Wherever a method is named below, the value is a machine-learned estimate of what it would give, not a calculation or measurement. Some random noise has been added.

Modelling NiAl(110) in contact with N-ended ε-Fe2N-type Ta2N(-12-11) across an interface containing Mg at 0.19 monolayer coverage (remark: not checked against measurements) with surrogate r2SCAN, one finds that the work of separation after relaxation is 2.08 J/m2.
Here the pair binding strength (energy by which the neutral pair lies below its separate neutral constituents) for an interstitial Ni atom and substitutional Br on the O site on neighbouring sites in Cu2O (Pn-3m) is given by surrogate HSE06 as 0.76 eV.
Q: What is the surrogate r2SCAN interfacial work of separation for Os(0001) on ε-TaN-type TaN(10-11) with 0.59 ML of S between them (remark: not checked against measurements)? A: 1.30 J/m².
With the surrogate HSE06 functional, the binding energy (energy released when two neutral defects form a neutral pair) for a pair of adjacent defects in germanium comprising Be occupying one Ge site and one Nb atom in place of a host Ge atom works out to 0.7 eV.
Note on the first-neighbour pair formed by the Ni interstitial and Cr on the Ti sublattice in anatase TiO2: pair binding energy (energy of the isolated neutral defects minus that of the neutral pair) with surrogate HSE06 is 2.97 eV.
Here the interface segregation energy for Hf at an interstitial site located at the SiGe(001)/ScGe (CrB type) boundary (remark: an idealized interface) is given by surrogate r2SCAN as about -1.36 eV.
With surrogate HSE06, the binding energy (cost of moving the two defects far apart, all species neutral) for germanium containing a single Bi atom replacing Ge and the Sn_Ge substitutional defect as nearest neighbours is about 0.54 eV.
The surrogate HSE06 value of the defect-pair binding energy (all species neutral, positive for attraction) for Li at an interstitial site immediately neighbouring one Pd atom in an interstitial position in Si2N2O is 1.50 eV.
